Output of a DFT surrogate for materials that may not exist:

When the Fm-3m PbTe(100)/F-43m TiCoSb(110) heterojunction is calculated with ML-r2SCAN+rVV10 with HSE06 band edges, the barrier height for holes going from PbTe to TiCoSb is -0.14 eV.
When I41/a NbO2(100) on Fm-3m NiO(100) is calculated with ML-r2SCAN+rVV10 with HSE06 band edges, the barrier height for holes going from NbO<sub>2</sub> to NiO is 1.27 eV.
We ran ML-r2SCAN+rVV10 with HSE06 band edges on the P6<sub>3</sub>mc MgTe(10-10)/Immm Rb<sub>2</sub>PtS<sub>2</sub>(001) heterojunction and found that its barrier height for holes going from MgTe to Rb<sub>2</sub>PtS<sub>2</sub> is -2.41 eV.
We ran ML-r2SCAN+rVV10 with HSE06 band edges on Ibam SiS2(100) on I-42d CuGaS2(103) and found that its barrier height for holes going from SiS<sub>2</sub> to CuGaS<sub>2</sub> is -1.45 eV.